ML-r2SCAN meta-GGA predicts that amorphous Al<sub>2</sub>O<sub>3</sub> with a crystalline Ru<sub>3</sub>Hf metal gate (remark: a learned potential made the glass) has a rigid work of separation of 2.95 J m-2.

ML-r2SCAN meta-GGA predicts that crystalline TiMoC2 on amorphous Al2O3 (remark: a learned potential made the glass) has a rigid work of separation of 0.94 J m-2.

ML-r2SCAN meta-GGA predicts that AlW on amorphous ZrO2 (remark: a learned potential made the glass) has a rigid work of separation of 2.31 J m-2.

ML-r2SCAN meta-GGA gives Mg3Ca on amorphous Al2O3 with 7 O/nm² between them (remark: a learned potential made the glass) a rigid work of separation of 2.60 J m-2.

ML-r2SCAN meta-GGA gives amorphous HfO<sub>2</sub> with a crystalline Ti<sub>3</sub>MoC<sub>4</sub> metal gate (remark: a learned potential made the glass) a rigid work of separation of 1.43 J m-2.

ML-r2SCAN meta-GGA predicts that amorphous Al<sub>2</sub>O<sub>3</sub> with a Re<sub>3</sub>Pt metal gate (remark: a learned potential made the glass) has a rigid work of separation of 1.75 J m-2.

ML-r2SCAN meta-GGA gives amorphous HfO<sub>2</sub> with a crystalline Ti<sub>3</sub>Ir metal gate, with 4.5 interfacial O atoms per nm² (remark: a learned potential made the glass) a rigid work of separation of 4.28 J m-2.

ML-r2SCAN meta-GGA predicts that amorphous HfO<sub>2</sub> with a Ba<sub>3</sub>Fe metal gate (remark: a learned potential made the glass) has a rigid work of separation of 2.41 J m-2.

ML-r2SCAN meta-GGA gives crystalline NbPt on amorphous SiO2 (remark: a learned potential made the glass) a rigid work of separation of 1.90 J m-2.

ML-r2SCAN meta-GGA predicts that amorphous Al<sub>2</sub>O<sub>3</sub> with a crystalline NiAl metal gate (remark: a learned potential made the glass) has a rigid work of separation of 1.70 J m-2.

ML-r2SCAN meta-GGA gives crystalline Zr3WN4 on amorphous Al2O3 with 4.5 O/nm² between them (remark: a learned potential made the glass) a rigid work of separation of 4.43 J m-2.

ML-r2SCAN meta-GGA gives amorphous HfO<sub>2</sub> with a largely disordered BiFe metal gate (remark: a learned potential made the glass) a rigid work of separation of 0.42 J m-2.